Estimates from a network trained on simulations (not first-principles results):

Within ML-r2SCAN, Ba₄In₂Te₂S₅ (P4/mbm, tetragonal) is found to have a mean electron effective mass of 1.34 m_e.